Estimates, from a fitted model

Columns: ML-estimated thermal conductivity κ [W/(m K)]; ML-estimated θ_D [K]; ML-estimated bulk modulus [GPa]; ML-estimated linear thermal expansion coefficient [10⁻⁶/K]
SiHg2GeAs4 is 1.83 231 76 6.7
MgK2Se6Ge2 is 0.81 182 20.2 20.6
SnMgNa is 3.44 241 29.0 28.9
Cd0.92P2SiZn0.08 is 10.9 368 87 5.3
Mo2Zn5As2O16 is 2.19 353 61 7.5
Cs4Sb6S5 is 0.70 134 15.5 27.3
MgCuTi2S6 is 1.20 356 71 13.6
CuCo1.77Sn0.23S4 is 3.95 356 106 10.7